Machine-learning estimates, not calculations

## monoclinic hafnium oxide (P2_1/c), complex formed by Hf-site Ca and Hf-site Ca
estimated HSE results
binding energy E_b (energy released on pairing) for E_F at the CBM: -0.78 eV